Rough figures, taken from calculations and perturbed at random

Compound  Space group  Case  Functional  Result
hafnium oxide (HfO2)  P21/c, #14  zirconium hopping between interstitial positions, monoclinic, +2 charge state  approximate hybrid DFT (HSE06)  Em along [1 0 1] 2.41 eV
α-alumina  -  defect pair of a hydrogen interstitial and zinc incorporated on the aluminum sublattice  approximate hybrid DFT (HSE06)  (+/0) level relative to the valence band maximum 0.42 eV